Machine-learning estimates (not calculations).

With ML-RPBE, we obtain for a (110)-oriented KRhV2O7 surface (P21/c) a RPBE adsorption energy of CO of -1.69 eV.
Calculations on a (110)-oriented YTiNbO6 surface (Cmcm) with ML-RPBE yield a DFT (RPBE) adsorption energy for N* of 2.54 eV.
With ML-DFT-r2SCAN, we obtain for the (211) surface of Cr3Ge (Pm-3m) an E_ads(H) from r2SCAN of -0.80 eV.
With ML-DFT-r2SCAN, we obtain for a (10-1)-oriented Mg2ScNbO6 surface (P21/c) an E_ads(H) from r2SCAN of 0.42 eV.
With ML-DFT-r2SCAN, we obtain for a (211)-oriented LiEu2Ge3 surface (Pnnm) an E_ads of OH (r2SCAN) of -1.86 eV.
With ML-DFT-r2SCAN, we obtain for the (130) surface of V3MoRu2 (Cmmm) an E_ads(F) from r2SCAN of -2.11 eV.
Calculations on a (411)-oriented Ba3Y4In4 surface (Immm) with ML-RPBE yield a DFT (RPBE) adsorption energy for H* of -0.83 eV.
With ML-RPBE, we obtain for a (110)-oriented NiGa surface (P213) a DFT (RPBE) adsorption energy for C* of 2.90 eV.
Calculations on the (017) surface of Ca5Au6 (Immm) with ML-RPBE yield a RPBE adsorption energy of OH of -1.48 eV.
Calculations on the (11-21) surface of K15Np9Ta12O38 (P-62m) with ML-RPBE yield a RPBE adsorption energy of CO of -1.54 eV.
With an ML model of the study of adsorption in HSE06+D4 (starting from r2SCAN's structures), we obtain for the (110) surface of Zr4Rh2N (Fd-3m) an adsorption energy of hydrogen from HSE06 with the D4 dispersion correction of -1.23 eV.
Calculations on a (10-14)-oriented La8As4PS3 surface (R-3m) with ML-DFT-r2SCAN yield an E_ads(O) from r2SCAN of -0.90 eV.
With ML-DFT-r2SCAN, we obtain for the (010) surface of Bi2Al4O9 (Pbam) an E_ads of OH (r2SCAN) of 1.78 eV.
With ML-BEEF-vdW, on RPBE's structures, we obtain for the (10-10) surface plane of copper germanide (Cu3Ge) (P63/mmc) an energy of adsorption Ead of sulfur at the BEEF-vdW level of -0.82 eV.
With ML-RPBE, we obtain for a (100)-oriented SmCr4Ga8 surface (I4/mmm) a DFT (RPBE) adsorption energy for Cl* of -1.41 eV.
Calculations on a (10-1)-oriented NaSc14Ga3S12 surface (Cm) with ML-RPBE yield a DFT (RPBE) adsorption energy for N* of -0.63 eV.
With ML-BEEF-vdW, on RPBE's structures, we obtain for a (110)-oriented NAl surface (Pm-3m) an energy of adsorption Ead of hydrogen at the BEEF-vdW level of 0.28 eV.
Calculations on a (01-18)-oriented WRuPd surface (R-3m) with an ML model of the study of adsorption in HSE06+D4 (starting from r2SCAN's structures) yield an energy of adsorption of OH from the D4-corrected HSE06 hybrid functional of -1.27 eV.
With an ML model of the study of adsorption in HSE06+D4 (starting from r2SCAN's structures), we obtain for the (111) surface of Be3Zn12Te12SeS2 (P1) an energy of adsorption of CO from the D4-corrected HSE06 hybrid functional of -0.66 eV.
Calculations on a (10-17)-oriented Ta4GaC3 surface (R-3c) with ML-DFT-r2SCAN yield an E_ads(S) from r2SCAN of -2.65 eV.
Calculations on a (110)-oriented Cu2Nb2O7 surface (C2/c) with ML-DFT-r2SCAN yield an E_ads(H) from r2SCAN of -0.85 eV.
With ML-RPBE, we obtain for a (001)-oriented GdFe5Te6As4P3 surface (Pnma) a DFT (RPBE) adsorption energy for H* of -0.11 eV.
Calculations on the (110) surface of VNi (Pm-3m) with ML-BEEF-vdW, on RPBE's structures yield a ΔE_COOH* (BEEF-vdW) of -1.69 eV.
Calculations on a (010)-oriented BaFeSn surface (Cmcm) with an ML model of the study of adsorption in HSE06 (starting from r2SCAN's structures) yield a hybrid-DFT (HSE06) adsorption energy for *H of -0.05 eV.